Estimates from a network trained on simulations for possibly hypothetical materials.

Ta3W4C3 [P4/mmm] was studied in ML-r²SCAN, where its E_f equals -0.3 eV atom⁻¹.
Within ML-r²SCAN, HfW2O6 [P42/mnm] is found to have an E_f of -2.5 eV atom⁻¹.